# Machine-learning estimates for possibly hypothetical materials (not simulated directly)

With ML-r²SCAN+U, we obtain for SnCrFe4O8 [F-43m] (remark: without LO-TO splitting) a highest-frequency Γ mode without LO–TO splitting of 669 cm-1.
With ML-BEEF-vdW, on RPBE's structures, we obtain for the Zr3Si4Se (001) surface [I-4m2] a ΔE_ads of H* (DFT, BEEF-vdW) of 0.6 eV.
With ML-r²SCAN, we obtain for CaAl2HfO6 [Pbca] a heat of formation of -3.5 eV/atom.
With ML-HSE06, we obtain for C10H10N4O [Cc] an estimated electronic band gap of 3.9 eV.